At the ML-r2SCAN+rVV10 level, Ba2Na2CeBr4Cl6 in P21/c shows a shear modulus of elasticity of 11 GPa.
At the ML-r²SCAN level, Sc2Cr2Si2C in C2/m shows a shear modulus of elasticity of 88 GPa.
At the ML-r²SCAN level, Mg3NbPd7Rh8Zr in R-3m shows a shear modulus of elasticity of 75 GPa.
At the ML-r²SCAN level, CdFe2Pt2 in Cm shows a shear modulus of elasticity of 47 GPa.
At the ML-r²SCAN level, Zn9Si8Ta2O30 in R-3 shows a shear modulus of elasticity of 57 GPa.
According to ML-GGA-PBEsol, Ce2Pt2H in P4/mmm has a shear modulus of elasticity of 27 GPa.
At the ML-r²SCAN level, K3TmV2O8 in P-3m1 shows a shear modulus of elasticity of 29 GPa.
At the ML-r2SCAN+U level, Ga2AlV3O12 in C2/m shows a shear modulus of elasticity of 80 GPa.
At the ML-r2SCAN+rVV10 level, Mg5Cd4HgS10 in P4/nmm shows a shear modulus of elasticity of 25 GPa.
At the ML-r²SCAN level, AgBeGa12Mg9 in Cm shows a shear modulus of elasticity of 22 GPa.
According to ML-r²SCAN, Au4MoO4 in P2_1/c has a shear modulus of elasticity of 18 GPa.
At the ML-r2SCAN+U level, O12P3ZnZr2 in R-3c shows a shear modulus of elasticity of 46 GPa.
At the ML-r²SCAN level, MoW4Zr in C2/m shows a shear modulus of elasticity of 118 GPa.
At the ML-r²SCAN level, Ca2Pd3 in R-3m shows a shear modulus of elasticity of 25 GPa.
At the ML-r²SCAN level, Dy2OS2 in P21/c shows a shear modulus of elasticity of 48 GPa.
At the ML-r²SCAN level, B3Si3Sm5Y5 in Pmm2 shows a shear modulus of elasticity of 42 GPa.
At the ML-r²SCAN level, AsCuOSe in P2_1 shows a shear modulus of elasticity of 14 GPa.
At the ML-r2SCAN+U+rVV10 level, NiO7ReV in P-3 shows a shear modulus of elasticity of 33 GPa.
At the ML-BEEF-vdW level, Ga4Hf12Ta12V21Zn8 in P1 shows a shear modulus of elasticity of 55 GPa.
At the ML-r2SCAN+rVV10 level, Au2InSe4Sr in I222 shows a shear modulus of elasticity of 13 GPa.
According to ML-r²SCAN, PbSi3Tl5 in P-3m1 has a shear modulus of elasticity of 10 GPa.
At the ML-r²SCAN level, Mo5Nb6Ti in Cmmm shows a shear modulus of elasticity of 56 GPa.
At the ML-r²SCAN level, Ag4BiInSb2 in I4/mmm shows a shear modulus of elasticity of 17 GPa.
At the ML-r²SCAN level, IrTa6W5 in C2/m shows a shear modulus of elasticity of 114 GPa.